Surrogate-model predictions for real and hypothetical materials (not calculations)

Task: estimate the ML-r²SCAN result for hexagonal HfZrSb (space group P-6m2, #187).
Answer: plasma frequency ωp 3.3 eV

Q: What does ML-r²SCAN give for tetragonal V4Ga5In (space group I422, #97)?
A: The plasma frequency ωp is 1.9 eV.

Q: What does ML-r²SCAN give for orthorhombic Mn7Al10Co2 (space group Amm2, #38)?
A: The plasma frequency ωp is 2.6 eV.

Q: What does ML-r2SCAN, from the Fermi surface give for tetragonal MgCuZn (space group P-4m2, #115)?
A: The ⟨ωp⟩ is 6.8 eV.

Q: What does ML-r²SCAN give for orthorhombic V2Co2Be3B4 (space group Fmmm, #69)?
A: The plasma frequency ωp is 3.0 eV.

Q: What does ML-r²SCAN give for orthorhombic SrCa2Al2Zn4Ge3 (space group Cmcm, #63)?
A: The plasma frequency ωp is 2.9 eV.

Task: estimate the ML-r²SCAN result for orthorhombic V6GaSi (space group Amm2, #38).
Answer: plasma frequency ωp 2.5 eV

Task: estimate the ML-r2SCAN+rVV10 result for Sr5Co3BiRh (space group P3m1).
Answer: plasma frequency ωp 1.9 eV

Task: estimate the ML-r²SCAN result for tetragonal MnPd7Sb2As2 (space group I4/mmm, #139).
Answer: plasma frequency ωp 4.6 eV

Task: estimate the ML-r²SCAN result for orthorhombic NiAl6 (space group Cmcm, #63).
Answer: plasma frequency ωp 5.8 eV

Task: estimate the ML-r²SCAN result for tetragonal Ga2Fe3Pd5Pt (space group I-4m2, #119).
Answer: plasma frequency ωp 4.8 eV

Q: What does ML-r²SCAN give for tetragonal Ti3Cu2 (space group I4/mmm, #139)?
A: The plasma frequency ωp is 3.3 eV.